Task: estimate the ML model of a dielectric-dependent hybrid+SOC result for La0.5Y0.5Sc0.25In0.75O3/SrSnO3, (001) orientation, at the in-plane lattice constant of SrSnO3 (remark: this method failed a lab check).
Answer: conduction band lineup (SrSnO3 measured from La0.5Y0.5Sc0.25In0.75O3) -1.8 eV

Q: What does ML-r²SCAN give for a (2 1 1)-oriented surface of CuFe3 in Pm-3n?
A: The vacuum work function is 4.3 eV.

Task: estimate the ML-r2SCAN with HSE06 band edges result for a film of Y2Au on GaN(0001) (remark: this method failed a lab check).
Answer: ΦBn 0.9 eV

Task: estimate the ML-HSE06 result for AlZnSbTe in R3m.
Answer: estimated Eg 2.1 eV

Task: estimate the ML-r2SCAN+rVV10 with HSE06 band edges result for cubic Rb2PtCl6(110)/tetragonal CuGaSe2(110).
Answer: valence band lineup (Rb2PtCl6 measured from CuGaSe2) -2.1 eV

Task: estimate the ML-r2SCAN and r2SCAN+rVV10 result for BaCuInS3 in Pmn21.
Answer: clamped-ion dielectric permittivity ε(∞) 6.5

Q: What does ML-r2SCAN+rVV10 give for a neutral N vacancy in Pr2BiN in P4/nmm (N-rich)?
A: The formation energy is 3.2 eV.

Q: What does ML-r²SCAN give for RhCoSc2 in P4/mmm?
A: The enthalpy of formation is -0.7 eV/atom.

Q: What does ML-r2SCAN+rVV10 give for Al2HfSe5 in P21/m?
A: The bulk modulus B0 is 30 GPa.

Task: estimate the ML-r2SCAN+rVV10 with HSE06 band edges result for a hexagonal C(0001)/tetragonal CdZnTe2(100) [zincblende (110)] stack (remark: this method failed a lab check).
Answer: ΦBn 0.7 eV

Q: What does ML-r²SCAN give for Ag35Ba in P-3m1?
A: The resistivity ρ at 300 K is 6 micro-ohm cm.

Task: estimate the ML-r²SCAN result for amorphous Si69Al27La4 oxide (remark: a learned potential made the glass).
Answer: estimated Eg (with band tails) 4.5 eV